Neural-network predictions for materials that may not exist:

amorphous Sn51As9Te40 / ML-r2SCAN+rVV10 (remark: a learned potential made the glass) / density (d) 5.91 g/cm^3
melt-quenched amorphous tellurium titanium niobium oxide (Ti/(Te+Ti+Nb) = 0.14, Nb/(Te+Ti+Nb) = 0.13) / ML-r2SCAN+rVV10 (remark: a learned potential made the glass) / density (d) 5.24 g/cm^3
melt-quenched amorphous indium tin silicon tungsten oxide (Sn/(In+Sn+Si+W) = 0.2, Si/(In+Sn+Si+W) = 0.11, W/(In+Sn+Si+W) = 0.05) / ML-r2SCAN+rVV10 (remark: a learned potential made the glass) / density (d) 6.39 g/cm^3
amorphous Bi58As19Se23 / ML-r2SCAN+rVV10 (remark: a learned potential made the glass) / density (d) 7.07 g/cm^3
melt-quenched amorphous Se-Ge-Te (32 at.% Ge and 4 at.% Te, balance Se) / ML-r2SCAN+rVV10 (remark: a learned potential made the glass) / density (d) 4.20 g/cm^3
amorphous Ge22In22Se56 / ML-r2SCAN+rVV10 (remark: a learned potential made the glass) / density (d) 5.18 g/cm^3
melt-quenched amorphous Ge-Ag-S (13 at.% Ag and 10 at.% S, balance Ge) / ML-r2SCAN+rVV10 (remark: a learned potential made the glass) / density (d) 5.60 g/cm^3
melt-quenched amorphous LaHfON (30.8 at.% La, 8.7 at.% Hf, 54.5 at.% O and 6.1 at.% N) / ML-r2SCAN+rVV10 (remark: a learned potential made the glass) / density (d) 6.87 g/cm^3
melt-quenched amorphous IGZO (Zn:Ga:In = 64:29:7) / ML-r2SCAN+rVV10 (remark: a learned potential made the glass) / density (d) 5.52 g/cm^3
amorphous Ga43S37Nb16Se4 / ML-r2SCAN+rVV10 (remark: a learned potential made the glass) / density (d) 4.72 g/cm^3
melt-quenched amorphous aluminum germanium oxide (Al<sub>0.98</sub>Ge<sub>0.02</sub>O<sub>1.51</sub>) / ML-r2SCAN+rVV10 (remark: a learned potential made the glass) / density (d) 3.24 g/cm^3
melt-quenched amorphous silicon barium boron oxide (Si<sub>0.78</sub>Ba<sub>0.17</sub>B<sub>0.05</sub>O<sub>1.805</sub>) / ML-r2SCAN+rVV10 (remark: a learned potential made the glass) / density (d) 2.91 g/cm^3
amorphous Si62Al19Ge19 oxide / ML-r2SCAN+rVV10 (remark: a learned potential made the glass) / density (d) 2.60 g/cm^3
melt-quenched amorphous tantalum hafnium titanium oxide (Hf/(Ta+Hf+Ti) = 0.43, Ti/(Ta+Hf+Ti) = 0.09) / ML-r2SCAN+rVV10 (remark: a learned potential made the glass) / density (d) 8.11 g/cm^3
amorphous B64Al36 oxide / ML-r2SCAN+rVV10 (remark: a learned potential made the glass) / density (d) 2.26 g/cm^3
melt-quenched amorphous AlSiBON (29.1 at.% Al, 7.6 at.% Si, 3.2 at.% B, 53.6 at.% O and 6.6 at.% N) / ML-r2SCAN+rVV10 (remark: a learned potential made the glass) / density (d) 2.94 g/cm^3